Estimated by a model fitted to DFT

Q: What does estimated r²SCAN+rVV10 give for tetragonal InGaP2(001) [zincblende (100)] covered by tetragonal Rb2CaH4(001)?
A: The W_sep is 0.6 J/m².

Q: What does estimated r²SCAN+rVV10 give for monoclinic NbSe3(10-1) covered by orthorhombic NiGe(001)?
A: The W_sep is 0.8 J/m².

Q: What does estimated r²SCAN+rVV10 give for Pbcn V2C(110) on P4/mmm FeNi(101)?
A: The W_sep is 4.2 J/m².

Task: estimate the estimated r²SCAN+rVV10 result for hexagonal YGa2(10-11) covered by orthorhombic VB(001).
Answer: W_sep 3.5 J/m²

Q: What does estimated r²SCAN+rVV10 give for monoclinic Ag2SiS3(001) covered by cubic PmPo(100) (remark: this method failed a lab check: work of separation)?
A: The W_sep is 1.2 J/m².

Task: estimate the estimated r²SCAN+rVV10 result for Ru(0001)/V-terminated V3Si(001) (remark: this method has passed no lab check, and failed one on pairs that react).
Answer: W_sep 5.1 J/m²

Task: estimate the estimated r²SCAN+rVV10 result for pyrochlore Bi2Ru2O7(110) covered by pyrochlore Bi2Ir2O7(110).
Answer: W_sep 3.1 J/m²

Q: What does estimated r²SCAN+rVV10 give for Fm-3m BaS(100) on I-42m Cu2CdGeTe4(001)?
A: The W_sep is 0.7 J/m².

Task: estimate the estimated r²SCAN+rVV10 result for orthorhombic YAlO3(001) covered by rutile IrO2(100) (remark: this method failed a lab check: work of separation).
Answer: W_sep 3.5 J/m²

Task: estimate the estimated r²SCAN+rVV10 result for rhombohedral IrF3(10-14) covered by rhombohedral BaSnF6(10-10).
Answer: W_sep 1.1 J/m²

Q: What does estimated r²SCAN+rVV10 give for trigonal La2O2S(01-11) covered by orthorhombic PtO2(010)?
A: The W_sep is 0.9 J/m².

Task: estimate the estimated r²SCAN+rVV10 result for orthorhombic YGe3(001) covered by orthorhombic CrB(010).
Answer: W_sep 3.8 J/m²

Task: estimate the estimated r²SCAN+rVV10 result for cubic CuI(111)B covered by cubic Xe(111).
Answer: W_sep 0.2 J/m²

Q: What does estimated r²SCAN+rVV10 give for cubic CdTe(111)B covered by cubic YB12(111) (remark: this method failed a lab check: work of separation)?
A: The W_sep is 0.8 J/m².

Task: estimate the estimated r²SCAN+rVV10 result for trigonal Ta2C(01-11) covered by monoclinic Hf2Te(001).
Answer: W_sep 2 J/m²

Q: What does estimated r²SCAN+rVV10 give for cubic C(100) covered by rhombohedral NiCl2(0001)?
A: The W_sep is 0.7 J/m².

Task: estimate the estimated r²SCAN+rVV10 result for rhombohedral RbSmSe2(10-14) covered by trigonal Te(10-10).
Answer: W_sep 0.4 J/m²

Task: estimate the estimated r²SCAN+rVV10 result for P42/mnm SnO2(101) on F-43m CuCl(110).
Answer: W_sep 0.9 J/m²

Task: estimate the estimated r²SCAN+rVV10 result for Pm-3m TbHg(111) on P63/mmc Ru(10-10).
Answer: W_sep 3.7 J/m²

Task: estimate the estimated r²SCAN+rVV10 result for P4/mbm Mo3B2(110) on P63/mmc WS2(0001) (remark: this method failed a lab check: work of separation).
Answer: W_sep 1.4 J/m²

Task: estimate the estimated r²SCAN+rVV10 result for trigonal Ag2BaS2(0001) covered by hexagonal Sr3GaN3(0001).
Answer: W_sep 1.4 J/m²

Q: What does estimated r²SCAN+rVV10 give for orthorhombic SiS2(010) covered by kesterite Cu2ZnSnS4(100)?
A: The W_sep is 0.2 J/m².

Q: What does estimated r²SCAN+rVV10 give for tetragonal MgF2(110) covered by A15 Cr3Si(100) (remark: this method failed a lab check: work of separation)?
A: The W_sep is 0.8 J/m².

Task: estimate the estimated r²SCAN+rVV10 result for trigonal SrMg2As2(0001) covered by zinc-blende ZnTe(111)A.
Answer: W_sep 0.7 J/m²

Q: What does estimated r²SCAN+rVV10 give for orthorhombic Pb3O4(100) covered by antifluorite Ir2P(111) (remark: this method failed a lab check: work of separation)?
A: The W_sep is 1.4 J/m².

Task: estimate the estimated r²SCAN+rVV10 result for β-ZrMo2O8(20-1) covered by cubic HfRu(111) (remark: this method failed a lab check: work of separation).
Answer: W_sep 2.7 J/m²

Task: estimate the estimated r²SCAN+rVV10 result for orthorhombic Sr2Ge(100) covered by δ-NbN(100) (remark: this method failed a lab check: work of separation).
Answer: W_sep 0.8 J/m²

Task: estimate the estimated r²SCAN+rVV10 result for wurtzite-derived Mg2PN3(100) covered by cubic LuPd(100) (remark: this method failed a lab check: work of separation).
Answer: W_sep 1.8 J/m²

Task: estimate the estimated r²SCAN+rVV10 result for cubic RbAu(110) covered by cubic La2O3(110).
Answer: W_sep 0.9 J/m²

Q: What does estimated r²SCAN+rVV10 give for c-BN(110) covered by rhombohedral IrF3(10-14)?
A: The W_sep is 2.9 J/m².

Q: What does estimated r²SCAN+rVV10 give for rutile IrO2(101) covered by rock-salt NdSb(100)?
A: The W_sep is 2.5 J/m².

Task: estimate the estimated r²SCAN+rVV10 result for Be(0001) on MgF2(110) (rutile structure) (remark: this method failed a lab check: a work of adhesion's change between two substrates).
Answer: W_sep 0.5 J/m²